According to ML-r2SCAN, quasi-harmonic to first order, LiC in P6₃/mmc has a mean linear thermal expansion coefficient at room temperature from r2SCAN of 27.9 ×10⁻⁶ K⁻¹.

At the ML-r2SCAN, quasi-harmonic to first order level, V₁₆Se₇ in P4̄2₁c shows a mean linear thermal expansion coefficient at room temperature from r2SCAN of 10.3 ×10⁻⁶ K⁻¹.

At the ML-r2SCAN, quasi-harmonic to first order level, ordered Ba₀.₇₅Sr₀.₂₅EuF₄ in P1̄ shows a mean linear thermal expansion coefficient at room temperature from r2SCAN of 20.2 ×10⁻⁶ K⁻¹.

According to ML-DFT-r2SCAN, Sc₆Sn₂Ge in P6̄2m has a mean linear CTE at room temperature of 11.3 ×10⁻⁶ K⁻¹.

According to ML-r2SCAN+rVV10, quasi-harmonic to first order, CsRbNa11Li11P8 in P-4 has a mean linear thermal expansion coefficient at room temperature from r2SCAN of 30.4 ×10⁻⁶ K⁻¹.

According to ML-DFT-r2SCAN, Ba₂GeO₄ in Pnma has a mean linear CTE at room temperature of 14.7 ×10⁻⁶ K⁻¹.

According to ML-r2SCAN, quasi-harmonic to first order, SrAl₂O₄ in Fd3̄m has a mean linear thermal expansion coefficient at room temperature from r2SCAN of 8.5 ×10⁻⁶ K⁻¹.

At the ML-DFT-r2SCAN level, Li₂₄NbB₂Pt₁₂ in Cm shows a mean linear CTE at room temperature of 18.1 ×10⁻⁶ K⁻¹.

According to ML-r2SCAN, quasi-harmonic to first order, LiSb in P6₃/mmc has a mean linear thermal expansion coefficient at room temperature from r2SCAN of 28.7 ×10⁻⁶ K⁻¹.

According to ML-r2SCAN, quasi-harmonic to first order, TiNi₂W₁₀ in P3̄m1 has a mean linear thermal expansion coefficient at room temperature from r2SCAN of 5.6 ×10⁻⁶ K⁻¹.

According to ML-r2SCAN+rVV10, Nb2VSe4 in P21/m has a mean linear CTE at room temperature of 9.9 ×10⁻⁶ K⁻¹.

At the ML-r2SCAN, quasi-harmonic to first order level, Ti5OsH12 in C2/m shows a mean linear thermal expansion coefficient at room temperature from r2SCAN of 9.9 ×10⁻⁶ K⁻¹.

According to ML-DFT-r2SCAN, CdMn2UO6 in Pm-3m has a mean linear CTE at room temperature of 9.8 ×10⁻⁶ K⁻¹.

At the ML-r2SCAN, quasi-harmonic to first order level, Sc₃SC in Pm3̄m shows a mean linear thermal expansion coefficient at room temperature from r2SCAN of 9.4 ×10⁻⁶ K⁻¹.

According to ML-r2SCAN, quasi-harmonic to first order, BaAl₂O₄ in Pnma has a mean linear thermal expansion coefficient at room temperature from r2SCAN of 9.9 ×10⁻⁶ K⁻¹.

According to ML-DFT-r2SCAN, PbTe₃O₇ in R3 has a mean linear CTE at room temperature of 12.4 ×10⁻⁶ K⁻¹.

According to ML-DFT-r2SCAN, Er2Mo2C3 in R3 has a mean linear CTE at room temperature of 5.4 ×10⁻⁶ K⁻¹.

At the ML-r2SCAN, quasi-harmonic to first order level, Zr₅Al₂Co₂Cu₃Rh₃ in Imma shows a mean linear thermal expansion coefficient at room temperature from r2SCAN of 9.3 ×10⁻⁶ K⁻¹.

At the ML-DFT-r2SCAN level, MgGeN₂ in Pna2₁ shows a mean linear CTE at room temperature of 4.2 ×10⁻⁶ K⁻¹.

According to ML-DFT-r2SCAN, Cs2SiSnTe3Se in P-3m1 has a mean linear CTE at room temperature of 26.8 ×10⁻⁶ K⁻¹.

According to ML-r2SCAN, quasi-harmonic to first order, BaRh₂In₂ in Fddd has a mean linear thermal expansion coefficient at room temperature from r2SCAN of 10.5 ×10⁻⁶ K⁻¹.

At the ML-r2SCAN, quasi-harmonic to first order level, ThBi4O8 in Pca21 shows a mean linear thermal expansion coefficient at room temperature from r2SCAN of 9.7 ×10⁻⁶ K⁻¹.

At the ML-r2SCAN, quasi-harmonic to first order level, RuIn in P2₁3 shows a mean linear thermal expansion coefficient at room temperature from r2SCAN of 10.6 ×10⁻⁶ K⁻¹.

According to ML-DFT-r2SCAN, Sc₁₀Si₃Ni₃Ge₈ in P4/nmm has a mean linear CTE at room temperature of 11.2 ×10⁻⁶ K⁻¹.

According to ML-r2SCAN, quasi-harmonic to first order, MgRu2Te5 in P21/c has a mean linear thermal expansion coefficient at room temperature from r2SCAN of 9.2 ×10⁻⁶ K⁻¹.

According to ML-DFT-r2SCAN, Y7B3 in P3 has a mean linear CTE at room temperature of 9.3 ×10⁻⁶ K⁻¹.

At the ML-r2SCAN+rVV10, quasi-harmonic to first order level, BaAu₄Bi₂ in I4/mmm shows a mean linear thermal expansion coefficient at room temperature from r2SCAN of 19.3 ×10⁻⁶ K⁻¹.

At the ML-r2SCAN, quasi-harmonic to first order level, In₃YN₄ in Pm shows a mean linear thermal expansion coefficient at room temperature from r2SCAN of 3.8 ×10⁻⁶ K⁻¹.

According to ML-r2SCAN, quasi-harmonic to first order, Si₇PPd₂₄ in Pm3̄m has a mean linear thermal expansion coefficient at room temperature from r2SCAN of 13.2 ×10⁻⁶ K⁻¹.

According to ML-r2SCAN, quasi-harmonic to first order, Li₂Ca₃Nb₂Sn₂Ge₂Rh₂ in P2₁/c has a mean linear thermal expansion coefficient at room temperature from r2SCAN of 11.4 ×10⁻⁶ K⁻¹.

According to ML-r2SCAN, quasi-harmonic to first order, MoSiB in Cmcm has a mean linear thermal expansion coefficient at room temperature from r2SCAN of 6.8 ×10⁻⁶ K⁻¹.

At the ML-DFT-r2SCAN level, Ag₃Sn₂Ge₃P₆ in I4̄3m shows a mean linear CTE at room temperature of 10.9 ×10⁻⁶ K⁻¹.